ML estimates for real and hypothetical materials (not simulated directly).

Task: estimate the ML-DFT (r2SCAN) result for V_Co× in antiperovskite Co₃ZnN (in the cobalt-rich limit).
Answer: defect formation enthalpy ΔHf 0.49 eV

Task: estimate the ML-r2SCAN+rVV10 result for V_Ta× in tantalum telluride (Ta₂Te₃) (space group P3, #143) (in the tantalum-rich limit).
Answer: defect formation enthalpy ΔHf 1.24 eV

Task: estimate the ML-DFT (r2SCAN) result for a neutral Ba vacancy in Ba2PdP (space group P21/m) (Ba-rich).
Answer: defect formation enthalpy ΔHf 1.89 eV

Task: estimate the ML-DFT (r2SCAN) result for a neutral N vacancy in TaTiInN (space group P-3m1) (N-rich).
Answer: defect formation enthalpy ΔHf 3.58 eV

Q: What does ML-DFT (r2SCAN) give for V_Y× in intermetallic Y₂Cr₃Ga₅ (space group Ibam, #72) (in the yttrium-rich limit)?
A: The defect formation enthalpy ΔHf is 3.47 eV.

Q: What does ML-DFT (r2SCAN) give for a neutral V vacancy in HfVSbAs (space group Pm) (V-rich)?
A: The defect formation enthalpy ΔHf is 1.27 eV.

Task: estimate the ML-DFT (r2SCAN) result for V_Pt× in intermetallic Rh₅Pt₇ (space group P1̄, #2) (in the platinum-rich limit).
Answer: defect formation enthalpy ΔHf 1.16 eV

Q: What does ML-r2SCAN+rVV10 give for a neutral Bi vacancy in CaBiBS4 (space group C2/m) (Bi-rich)?
A: The defect formation enthalpy ΔHf is 3.05 eV.